Neural-network predictions:

ML-r2SCANh gives BaO12Sr3Zr4 in P4/mmm an optical dielectric constant of 4.10. ML-DFT-HSE06 gives BaMgMo2O8 in R-3 an optical dielectric constant of 3.18.